Neural-network predictions for materials that may not exist (not first-principles results).

Mg3Ni2CuIn3 in P-62m; ML-r2SCAN; plasma energy ħω_p 5.10 eV